Machine-learning estimates, not calculations

| formula | space group | case | method | remark | result |
|---|---|---|---|---|---|
| bixbyite In2O3 | - | Na interstitial next to the Mg_In substitutional defect | ML-HSE06 | - | binding energy (positive if they attract) (between neutral defects) 2.49 eV |
| C | Fd-3m | interstitial C beside Mo in place of one C atom | ML-HSE06 | shallow levels aren't counted | ε(0/-1) referenced to the valence band edge 4.1 eV |
| monoclinic HfO2 | - | complex of Zr substituting for Hf and Si substituting for O at nearest-neighbour separation | surrogate HSE06 | - | binding energy (positive if they attract) (Si_O(+4) + Zr_Hf(0) → Si_O–Zr_Hf(+4)) 0.17 eV |
| A-La2O3 | - | Cl substituting for O with S on the O sublattice as its nearest neighbour | surrogate HSE06 | shallow levels aren't counted | transition level above valence band (+7/+5) 1.01 eV |